Estimates, from a fitted model

For each compound: ML-estimated fundamental gap [eV]; ML-estimated energy of formation [eV/atom]; ML-estimated thermal conductivity [W m⁻¹ K⁻¹]; ML-estimated volume per atom [Å³ per atom]
Ba2CaCoO7Te = 2.61, -2.45, 1.8, 14.12
Ba4Cd3In4GeSe15 = 2.33, -1.15, 0.63, 30.0
Ba2MnS6W = 1.51, -1.51, 1.0, 24.0
HoRbSe3Zn = 2.51, -1.60, 1.2, 28.2
Ga2MgTe4 = 1.80, -0.60, 2.1, 31.2
Hg0.95Co0.05Se = 0.73, -0.22, 0.8, 27.5
Br2CdO11V2 = 2.54, -1.06, 1.4, 14.65
Ga4MnSe7 = 2.53, -0.78, 1.8, 24.9